Machine-learning estimates for materials that may not exist.

We ran ML-r2SCAN with HSE06 band edges on Li on Zn's site in MgZn2S3 [Imm2] (remark: further charges may be stable) and found that its (0/−) charge transition level below the CBM is 3.18 eV.
When a N_O center in rhombohedral dysprosium oxyfluoride is calculated with ML-DD-RSH-CAM (remark: further charges may be stable; 4f levels left out), the (0/−) charge transition level below the CBM is 4.71 eV.
When a Va_Sn center in tetragonal Rb2Se4SnZn [No. 121] is calculated with ML-HSE06 (remark: further charges may be stable), the (0/−) charge transition level below the CBM is 0.90 eV.
When V on Sn's site in SnS2 [P-3m1] is calculated with ML-r2SCAN+rVV10 with HSE06 band edges (remark: further charges may be stable), the (0/−) charge transition level below the CBM is 0.84 eV.
When a Va_Cu center in monoclinic Cu2GeTe3 (copper germanium telluride) [No. 9] is calculated with ML-HSE06 (remark: further charges may be stable), the (0/−) charge transition level below the CBM is 0.31 eV.
When a N_O center in trigonal BaO16Sr3Te4 [No. 156] is calculated with ML-r2SCAN with HSE06 band edges (remark: further charges may be stable), the (0/−) charge transition level below the CBM is 1.75 eV.
We ran ML-DD-RSH-CAM on Si on Al's site in ZnAl2Te4 [I-4] (remark: further charges may be stable) and found that its (0/−) charge transition level below the CBM is 0.67 eV.
We ran ML-HSE06 on an Al_Zn center in orthorhombic ordered Hg0.25Zn0.75Te [No. 31] (remark: further charges may be stable) and found that its (0/−) charge transition level below the CBM is 0.04 eV.
When a Nd_Pt center in trigonal CaO8PtV2 [No. 164] is calculated with ML-HSE06 (remark: further charges may be stable; 4f levels left out), the (0/−) charge transition level below the CBM is 2.74 eV.
When a N_O center in monoclinic La2Zr2O7 (lanthanum zirconate) [No. 12] is calculated with ML-HSE06 (remark: further charges may be stable), the (0/−) charge transition level below the CBM is 3.51 eV.
We ran ML-HSE06 on a Cl_Se center in trigonal AgGaP2Se6 [No. 163] (remark: further charges may be stable) and found that its (0/−) charge transition level below the CBM is 0.50 eV.
When Mg on Dy's site in DyBi2O4I [P4/mmm] is calculated with ML-r2SCAN with HSE06 band edges (remark: further charges may be stable; 4f levels left out), the (0/−) charge transition level below the CBM is 2.02 eV.
When a Fe_Al center in rhombohedral AlCdSSb [No. 160] is calculated with ML-HSE06 (remark: further charges may be stable), the (0/−) charge transition level below the CBM is 0.58 eV.
We ran ML-HSE06 on a Se_As center in monoclinic AsMg2P3Sn2 [No. 5] (remark: further charges may be stable) and found that its (0/−) charge transition level below the CBM is 0.16 eV.
When a N_O center in monoclinic SrO2 (strontium peroxide) [No. 15] is calculated with ML-r2SCAN with HSE06 band edges (remark: further charges may be stable), the (0/−) charge transition level below the CBM is 2.08 eV.
We ran ML-r2SCAN with HSE06 band edges on As vacancy in BeGeAsP [P21] (remark: further charges may be stable) and found that its (0/−) charge transition level below the CBM is 0.62 eV.